# Neural-network predictions for materials that may not exist (not calculations)

## a-HfO2 covered by largely disordered Cu3Ta
ML-r2SCAN meta-GGA results
remark: a learned potential made the glass
unrelaxed work of separation: 2.7 J/m²

## Y3BiS6 in R-3, (10-14) surface, from the bulk band edges
ML-HSE06 hybrid DFT results
ionization potential: 6.0 eV

## Ba4RaF10 in I4/m, (110) surface, from the bulk band edges
ML-HSE06 hybrid DFT results
ionization potential: 8.0 eV

## Zn2Mg2RbSb3 in Pmmm
ML-r2SCAN+rVV10 results
hole mass: 0.4 m_e

## amorphous zinc tellurium gallium tin oxide (Te/(Zn+Te+Ga+Sn) = 0.26, Ga/(Zn+Te+Ga+Sn) = 0.24, Sn/(Zn+Te+Ga+Sn) = 0.22)
ML-r2SCAN+rVV10 results
remark: a learned potential made the glass
Young's modulus: 84 GPa

## Ni2MnSn in Fm-3m
ML-r2SCAN meta-GGA results
shear modulus: 43 GPa

## ruthenium aluminide (110) on top of Mo-terminated strontium molybdate(IV) (001)
ML-r2SCAN+rVV10 results
remark: this method failed a lab check
work of separation: 2.5 J/m²

## Cu(111) on CaO(001) (rock salt structure)
ML-r2SCAN+rVV10 results
remark: this method failed a lab check
work of separation: 0.9 J/m²